formula, symmetry, theory, result
Na2S3Zn2, P43212, ML-r2SCAN shifted to the HSE06 gap, index of refraction at 589 nm 2.2
Hf5Ru2Sb2, Cmce, ML-r2SCAN, DFT+SOC formation energy -0.6 eV per atom